Estimated by a model fitted to DFT

When the Na-Y pair (Na_Hf–Y_Hf) in monoclinic hafnium dioxide (#14) is calculated with ML-predicted HSE06 (remark: shallow levels aren't counted), the (1+/0) thermodynamic transition level above the valence band edge is 0.49 eV.
We ran surrogate HSE06 on the Si-Te pair (Si_Zr–Te_O) in monoclinic zirconium oxide and found that its association energy for neutral pair from neutral constituents (isolated defects minus complex) is 1.88 eV.
We ran estimated r2SCAN on K_i diffusion in indium(III) phosphide (q = +1) and found that its migration barrier is 1.14 eV.
When B on Ga's site next to W on Ga's site in zinc-blende GaP (F-43m) is calculated with ML-predicted HSE06 (remark: shallow levels aren't counted), the (2+/1+) thermodynamic transition level below the conduction band edge is 1.67 eV.
When vacancy-mediated Sn diffusion on the N sublattice in hexagonal tantalum mononitride (#187) (WC-type) is calculated with ML-predicted r2SCAN, the migration barrier is 5.51 eV.
When the P-Co pair (P_Si–Co_i) in elemental silicon is calculated with surrogate HSE06, the association energy for E_F at the CBM (isolated defects minus complex) is 0.24 eV.
We ran surrogate HSE06 on the Y-vacancy pair (Y_Hf–V_Zr) in monoclinic ordered Hf0.5Zr0.5O2 (#7) (chemically ordered alloy) (remark: shallow levels aren't counted) and found that its (0/1-) thermodynamic transition level above the valence band edge is 1.04 eV.
We ran ML-HSE06 on C on W's site next to N on Se's site in 2H-WSe2 (P63/mmc) and found that its association energy for neutral pair from neutral constituents (isolated defects minus complex) is -0.21 eV.
When Ni migration by the interstitial mechanism in BAs (F-43m) (zinc-blende, charge +2) is calculated with ML-r2SCAN, the migration barrier is 1.68 eV.
When Sn_i diffusion in magnesia (q = 0) is calculated with ML-r2SCAN, the migration barrier is 0.87 eV.
When N migration by the vacancy mechanism in ZnO (P63mc) (wurtzite, on O's site, paired with a vacancy of O, charge -1) is calculated with estimated r2SCAN, the migration barrier is 2.69 eV.
We ran ML-HSE06 on a substitutional N dopant neighboring interstitial vanadium in diamond (carbon) and found that its association energy for N_C^{1-} + vanadium_i^{0} → (N_C–vanadium_i)^{1-} (isolated defects minus complex) is 3.45 eV.
When the Br-Ga pair (Br_O–Ga_O) in rutile germanium oxide (#136) is calculated with ML-predicted HSE06, the association energy for Br_O^{1+} + Ga_O^{3+} → (Br_O–Ga_O)^{4+} (isolated defects minus complex) is -0.32 eV.
When the Al-C pair (Al_Ga–C_Ga) in gallium(III) arsenide is calculated with surrogate HSE06 (remark: shallow levels aren't counted), the (1+/1-) thermodynamic transition level above the valence band edge is 1.24 eV.
When the Mg-Y pair (Mg_In–Y_In) in c-indium sesquioxide is calculated with ML-predicted HSE06, the association energy for neutral pair from neutral constituents (isolated defects minus complex) is 0.1 eV.
When vacancy-mediated Ti diffusion on the Cd sublattice in cadmium(II) telluride (q = -1) is calculated with surrogate r2SCAN, the migration barrier is 1.38 eV.